# ML estimates for possibly hypothetical materials

ML-r2SCAN+rVV10 gives NaPb₄S₅ in I4/m a ΔH_f of -0.72 eV per atom.
ML-r2SCAN predicts that C₂MnN₆Pu₂ in Pnnm has a hole mass of 3.8 m0.
ML-r2SCAN+rVV10 predicts that Br₆Cs₂KSb in P2₁/c has an average electron effective mass of 1.12 m0.
ML-r2SCAN predicts that amorphous 50.4Nb₂O₅·49.6GeO₂ (remark: a learned potential made the glass) has a static dielectric constant ε_0 of 14.7.
ML-RPBE gives the Ge₆NdRhSr₅(102) surface in Pmm2 a ΔE_S (RPBE) of -2.04 eV.
ML-r2SCAN+rVV10 gives a-Ge₂₆As₁₆Sb₁₇Te₄₁ (remark: a learned potential made the glass) a Young's modulus of 26.8 GPa.
ML-r2SCAN+rVV10 predicts that Se₁₀TaZr₄ in P1 has a bulk modulus B of 33.6 GPa.
ML-r2SCAN predicts that MgZrNb2O8 in P2 has an average electron effective mass of 3.9 m0.